# Machine-learning estimates

With ML-r²SCAN and r²SCAN+rVV10, we obtain for C₁₈H₁₄ClN₃O₃ (space group P1̄) a reflectance below the gap of 0.076.

Calculations on VB6I2O10 (space group I41cd) with ML-r²SCAN and r²SCAN+rVV10 yield an ionic permittivity of 2.27.

With ML-r²SCAN shifted to the HSE06 gap, we obtain for IrNaTl₂F₆ (space group Fm3̄m) an efficiency of an ideal solar cell 0.5 μm thick by direct absorption of 0.0 %.

Calculations on AlTeWS (space group R3) with ML-r²SCAN+rVV10 yield a hole mass (in the ab plane) of 1.17 m_e.

Calculations on SmRhO₃ (space group R3̄c) with ML-r²SCAN+U yield a bulk over shear modulus of 2.98.

With ML-r²SCAN+rVV10 with HSE06 band edges, we obtain for the NaBr (110)/BaS (100) interface a conduction offset (film less substrate) of 0.86 eV.

With ML-r²SCAN+rVV10, we obtain for LiCSeS4N3 (space group P21/c) an electron density of states mass of 4.6 m_e.

With ML-DFT (r2SCAN), we obtain for Rh₆SnInZr₄ (space group P4₂/ncm) a cohesive energy of 5.94 eV/atom.

Calculations on NaBaLiGeSe₄ (space group I4̄) with ML-DFT (r2SCAN) yield a hole mass (in the ab plane) of 0.90 m_e.

Calculations on Ca₈SrP₆ (space group R3̄) with ML-r²SCAN+rVV10 yield an electron mass (along c) of 0.96 m_e.

Calculations on SnCa₃O (space group Pm3̄m) with ML-r²SCAN+rVV10 yield a vibrational free energy (100 K) of 33.0 meV/atom.

Calculations on BaCaCdSe3 (space group I4/mmm) with ML-r²SCAN+rVV10 shifted to the HSE06 gap yield an onset of direct absorption at 10 per μm of 3.57 eV.

Calculations on Ba₃Ge₂B₆O₁₆ (space group P1̄) with ML-DFT (r2SCAN) yield a birefringence of 0.044.

Calculations on SnCo₃Sr₂ (space group R3̄m) with ML-DFT (r2SCAN) yield a resistivity times mean free path of 24.4 ×10⁻¹⁶ Ω m².

With ML-DFT (r2SCAN), we obtain for AlGaPb₂Se₂S₂ (space group C2) a birefringence of 0.274.

Calculations on Hf3Rh4Si4 (space group Immm) with ML-DFT (r2SCAN) (remark: probably metallic, and in good metals electrons carry most of the heat) yield a minimum lattice thermal conductivity of 1.08 W/(m K).